KAgHfS₃ (space group #11) by ML-r²SCAN+rVV10 => compression modulus 40.6 GPa
Mg₂VCo₂Au (space group #25) by ML-r²SCAN => compression modulus 99 GPa
Mn₅AlGaSi₇ (space group #202) by ML-r²SCAN => compression modulus 174 GPa
IrCd₃ (space group #187) by ML-r²SCAN => compression modulus 107 GPa